{"compound": "LaAlO3(11−20)/Ga(010) interface", "method": "ML-r2SCAN+rVV10", "remark": "this method failed a lab check", "separation work [J/m^2]": 1.04}
{"compound": "Zr-ended Zr2SnC(0001)/Al(111) interface", "method": "ML-r2SCAN+rVV10", "remark": "this method failed a lab check", "separation work [J/m^2]": 3.48}
{"compound": "Ti-ended Ti2SnC(0001)/Au(001) interface", "method": "ML-r2SCAN+rVV10", "remark": "this method failed a lab check", "separation work [J/m^2]": 4.49}
{"compound": "BaO-ended BaTiO3(001)/Pt(001) interface", "method": "ML-r2SCAN+rVV10", "remark": "this method failed a lab check", "separation work [J/m^2]": 1.04}
{"compound": "Bi2O3(−101)/Re(0001) interface", "method": "ML-r2SCAN+rVV10", "remark": "this method failed a lab check", "separation work [J/m^2]": 1.43}
{"compound": "Sb(0001) on Sn-ended Zr2SnC(0001) (211 MAX structure)", "method": "ML-r2SCAN+rVV10", "remark": "this method failed a lab check", "separation work [J/m^2]": 0.79}
{"compound": "CaO(001)/CuAu(101) interface", "method": "ML-r2SCAN+rVV10", "remark": "this method failed a lab check", "separation work [J/m^2]": 0.86}
{"compound": "ReO3(110)/AgMg(110) interface", "method": "ML-r2SCAN+rVV10", "remark": "this method failed a lab check", "separation work [J/m^2]": 1.84}
{"compound": "Au(111) on Al-ended Ti2AlN(0001) (211 MAX structure)", "method": "ML-r2SCAN+rVV10", "remark": "this method failed a lab check", "separation work [J/m^2]": 3.09}
{"compound": "CuZn(110) on RuB2(210) (ruthenium diboride structure)", "method": "ML-r2SCAN+rVV10", "remark": "this method failed a lab check", "separation work [J/m^2]": 2.90}
{"compound": "PtSi(210)/Ag(111) interface", "method": "ML-r2SCAN+rVV10", "remark": "this method failed a lab check", "separation work [J/m^2]": 2.12}
{"compound": "W(110) on In2O3(110) (bixbyite structure)", "method": "ML-r2SCAN+rVV10", "remark": "this method failed a lab check", "separation work [J/m^2]": 2.63}
{"compound": "CdF2(111)/La(111) interface", "method": "ML-r2SCAN+rVV10", "remark": "this method failed a lab check", "separation work [J/m^2]": 2.18}
{"compound": "Ni(111) on MoB(110) (α-MoB structure)", "method": "ML-r2SCAN+rVV10", "remark": "this method failed a lab check", "separation work [J/m^2]": 4.26}
{"compound": "Ti2N(101)/Sn(100) interface", "method": "ML-r2SCAN+rVV10", "remark": "this method failed a lab check", "separation work [J/m^2]": 2.40}
{"compound": "Ir(001) on LaAlO3(10−14) (rhombohedral perovskite structure)", "method": "ML-r2SCAN+rVV10", "remark": "this method failed a lab check", "separation work [J/m^2]": 1.76}
{"compound": "W-ended WC(0001)/Os(0001) interface", "method": "ML-r2SCAN+rVV10", "remark": "this method failed a lab check", "separation work [J/m^2]": 6.24}
{"compound": "Bi(0001) on BaO(001) (rock salt structure)", "method": "ML-r2SCAN+rVV10", "remark": "this method failed a lab check", "separation work [J/m^2]": 0.40}
{"compound": "Ta(110) on Si2N2O(010) (sinoite structure)", "method": "ML-r2SCAN+rVV10", "remark": "this method failed a lab check", "separation work [J/m^2]": 3.12}
{"compound": "Cu(111) on In2O3(110) (bixbyite structure)", "method": "ML-r2SCAN+rVV10", "remark": "this method failed a lab check", "separation work [J/m^2]": 1.58}
{"compound": "La2SiO5(100)/Sn(100) interface", "method": "ML-r2SCAN+rVV10", "remark": "this method failed a lab check", "separation work [J/m^2]": 0.70}
{"compound": "MoSi-ended Mo5Si3(110)/Sr(001) interface", "method": "ML-r2SCAN+rVV10", "remark": "this method failed a lab check", "separation work [J/m^2]": 1.92}
{"compound": "Li-ended LiAlO2(101)/Sr(111) interface", "method": "ML-r2SCAN+rVV10", "remark": "this method failed a lab check", "separation work [J/m^2]": 0.76}
{"compound": "CdF2(111)/Pb(111) interface", "method": "ML-r2SCAN+rVV10", "remark": "this method failed a lab check", "separation work [J/m^2]": 0.47}